ML estimates (not simulated directly):

Si0.64La0.21Ta0.15O1.97 glass
functional: ML-HSE06
remark: a learned potential made the glass
predicted band gap including tail states: 5.5 eV

interface of Hg0.5Cd0.5S with In0.25Al0.75P0.5Sb0.5 (substrate: GaSb(001))
functional: ML-HSE06 + spin-orbit coupling
remark: this method failed a lab check
barrier height for holes going from Hg0.5Cd0.5S to In0.25Al0.75P0.5Sb0.5: -0.8 eV

LiDy2Cu3Si5Pt2 (space group Pmm2)
functional: ML-r2SCAN
room-temperature resistivity: 19 μΩ-cm

Zr-terminated ZrB2(0001)/Ir(001) interface
functional: ML-r2SCAN+rVV10
remark: this method failed a lab check
work of interfacial separation per unit area: 6.4 J/m^2

Si0.53Ta0.47O2.23 glass
functional: an ML model of a learned potential
mass density: 4.4 g/cc

trigonal Li2AuF (space group P-3m1, #164)
functional: ML-r2SCAN
predicted Eg: 0.0 eV

hexagonal scandium oxysulphide (space group P6_3/mmc, #194)
functional: ML-r2SCAN
ε_inf: 5.7

cubic Ge2GdAl3O8 (space group Pn-3m, #224)
functional: ML-r2SCAN
formation enthalpy: -2.7 eV atom⁻¹

amorphous Hf72Nb14Ti14 oxide
functional: ML-r2SCAN
remark: a learned potential made the glass
static relative permittivity εr: 21

non-crystalline W0.68Hf0.24Ni0.08
functional: ML-r2SCAN
remark: a learned potential made the glass
mass density: 16.4 g/cc

SrGa4(112) [I4/mmm]/Ca3WO6(001) [P2_1/c]
functional: ML-r2SCAN+rVV10 with HSE06 band edges
remark: this method failed a lab check
n-type barrier height: 0.6 eV

monoclinic Ca2P2S6 (space group P2_1/c, #14), H-on-S substitution, in the growth that favours it most
functional: ML-r2SCAN with HSE06 band edges
remark: further charges may be stable
energy of defect formation with the Fermi level at the gap centre: 1.6 eV

SrHgRh2 (space group Cmcm)
functional: ML-r2SCAN
direction-averaged coefficient of linear thermal expansion (CLTE) at 300 K: 14 10⁻⁶/K

orthorhombic Ba5SrY2WO12 (space group Fdd2, #43)
functional: ML-r2SCAN
hole effective mass: 4 m₀

orthorhombic BaLu2Te2O10 (space group Pccn, #56)
functional: ML-r2SCAN
hole effective mass: 6 m₀

Hg4RhIn (space group F-43m)
functional: ML-r2SCAN
formation enthalpy: 0.1 eV atom⁻¹

tetragonal Cs2UI2Br4 (space group I4/mmm, #139)
functional: ML-r2SCAN+U
hole effective mass: 7 m₀

tetragonal BaNiPF (space group P4/nmm, #129), Ba–Ni antisite pair, charge: 0
functional: ML-r2SCAN
energy cost of swapping two nearby atoms: 6.7 eV

non-crystalline Co0.57Zr0.25Fe0.13B0.05
functional: ML-r2SCAN
remark: a learned potential made the glass
E_form: -0.1 eV atom⁻¹

orthorhombic Ag2GeTe2Se (space group Cmc2_1, #36), H interstitial
functional: an ML model of the study of a defect (r2SCAN+rVV10, against HSE06's band edges)
remark: further charges may be stable
E_form (mid-gap Fermi level, growth conditions favoring the defect): 1.3 eV

monoclinic RaZn2(AsO4)2 (space group P2_1/c, #14)
functional: ML-r2SCAN
isotopically pure average lattice thermal conductivity at 300 K (r2SCAN, BTE): 1.0 W/(m K)

ScSe/3C-SiC(001)
functional: ML-r2SCAN with HSE06 band edges
remark: this method failed a lab check
n-type barrier height: 0.5 eV

tetragonal HoCsTe2 (space group P-42_1m, #113), (001)-oriented surface
functional: an ML model of the study of adsorption in HSE06 (starting from r2SCAN's structures)
ΔE_ads(OH) at the HSE06 level: 0.4 eV

Al0.125Ga0.875As/Al0.375Ga0.625As0.875Sb0.125 on GaP(001)
functional: ML-HSE06 + spin-orbit coupling
remark: this method failed a lab check
barrier height for holes going from Al0.125Ga0.875As to Al0.375Ga0.625As0.875Sb0.125: -0.1 eV

interface of In0.625Al0.375P with In0.25Al0.5625Ga0.1875As (substrate: Ge(110))
functional: ML-HSE06 + spin-orbit coupling
remark: this method failed a lab check
barrier height for holes going from In0.625Al0.375P to In0.25Al0.5625Ga0.1875As: -0.4 eV

BaO2(001) [I4/mmm] covered by BaSrTi2O6(110) [I4mm] [perovskite (100)]
functional: ML-r2SCAN+rVV10 with HSE06 band edges
barrier height for holes going from BaSrTi2O6 to BaO2: -0.5 eV

orthorhombic EuTi7ZnCuGe3 (space group Immm, #71)
functional: ML-r2SCAN
predicted Eg: 0.0 eV

Bi2O3(−101)/Sb(0001) interface
functional: ML-r2SCAN+rVV10
remark: this method failed a lab check
work of interfacial separation per unit area: 0.3 J/m^2

amorphous Si58Nb30Ge12 oxynitride with 37% N
functional: ML-r2SCAN+rVV10
remark: a learned potential made the glass
E: 112 GPa

monoclinic Pd(SeO4)2 (space group C2/m, #12), (010)-oriented surface, from the bulk band edges
functional: ML-r2SCAN+rVV10
ionization potential (IP): 8.8 eV

orthorhombic perovskite praseodymium indate, Zr-on-Pr substitution, in the growth that favours it most
functional: ML-r2SCAN with HSE06 band edges
remark: further charges may be stable
energy of defect formation with the Fermi level at the gap centre: 0.6 eV

tetragonal Zr2Bi3Ag (space group P4mm, #99)
functional: ML-r2SCAN
bare plasma frequency ωpl: 4.0 eV